ML-r²SCAN predicts that a (10-11)-oriented surface of Ta4Pb5O15 [P-3c1, #165] (from the bulk band edges) has a VBM depth below vacuum of 6.03 eV.

ML-r²SCAN predicts that ScSrKF6 [P-31c, #163] has an electron band mass of 4.8 m0.

ML-r²SCAN+rVV10 with HSE06 band edges gives the TaN(100)–MoSe2 monolayer interface (remark: this method failed a lab check) a Schottky barrier to the conduction band of 0.46 eV.

ML-r²SCAN+rVV10 with HSE06 band edges predicts that Cd(0001) in contact with Sc2O3(110) (bixbyite type) has a Schottky barrier to the conduction band of 2.18 eV.